Machine-learning estimates, not calculations

Q: What does ML-estimated HSE06 give for the nitrogen-scandium pair (N_O–Sc_Hf) in polar orthorhombic hafnium dioxide in No. 29?
A: The complex binding energy for (N_O-Sc_Hf)′′ from N_O′ + Sc_Hf′ (energy released on pairing) is -0.37 eV.

Task: estimate the ML-estimated HSE06 result for the chlorine-potassium pair (Cl_C–K_C) in 4H-carborundum (remark: shallow levels aren't counted).
Answer: (4+/3+) level relative to the valence band maximum 0.3 eV

Task: estimate the estimated r2SCAN result for germanium interstitial migration in θ-aluminium oxide in No. 12 (q = +2).
Answer: migration barrier 0.84 eV